Estimates only: a machine-learned model predicted what each named method would give, and no value below is a calculation or measurement. Some random noise has been added.

For the Ag(111)/TiO$_2$(110) (rutile structure) interface with S impurities at 7.0e14 cm⁻² (remark: not checked against measurements), we find the ML-predicted r²SCAN film-substrate work of separation (including relaxation, with the impurity remaining on the surface where it is more stable) to be 0.2 J/m².
The interfacial dopant segregation energy for vanadium at an interstitial site sitting between the TiCr$_2$ film and the Si(111) surface (remark: an idealized interface), according to ML-predicted r²SCAN, is -2.4 eV.
Modelling a defect pair of substitutional Cd on the Ge site and substitutional P on the Si site in zinc blende Si₀.₅Ge₀.₅ (F4̄3m, no. 216, an ordered alloy) with ML-predicted HSE06, one finds that the binding energy of the complex for neutral defects (> 0 is attractive) is 2.0 eV.
For the complex formed by substitutional Re on the Ge site and substitutional Re on the Ge site in zinc-blende SiGe (alloy in an ordered configuration), the binding energy (positive if they attract) (between neutral defects) at the ML-predicted HSE06 level of theory is 0.3 eV.
Next is the niobium-lithium pair (Nb_Si–Li_i) in zinc-blende Si0.5Ge0.5 (alloy with ordered site occupancy), where ML-predicted HSE06 puts the pair binding energy for neutral pair from neutral constituents (positive means attraction) at 0.9 eV.
Here the best-site segregation energy for Ga occupying one Si site at the interface that Si(111) forms with VIr$_3$ (relaxed from COD 1538096) (remark: an idealized interface) is given by ML-predicted r²SCAN as about -0.93 eV.
Density functional theory with ML-predicted HSE06 puts the pairing energy (isolated defects minus complex) for neutral pair from neutral constituents for a zirconium substitutional on strontium neighboring a zinc substitutional on titanium in tetragonal TiSrO3 (I4/mcm) at 4.23 eV.
At the ML-predicted HSE06 level, the complex binding energy for neutral pair from neutral constituents (positive if bound) for the (Ga_Si–La_Hf) defect complex in zircon-type hafnium orthosilicate is about 0.2 eV.
Going by ML-predicted HSE06, the binding energy of the complex (positive = bound) for neutral pair from neutral constituents for the V_Ge–Na_Ge center in diamond-cubic Ge (Fd3̄m, No. 227) should be about 2.36 eV.
As for O on Ge's site next to interstitial Pd in zinc-blende SiGe (F-43m, an ordered alloy), the complex binding energy (isolated defects minus complex) for neutral pair from neutral constituents with ML-predicted HSE06 comes out at about 2.28 eV.
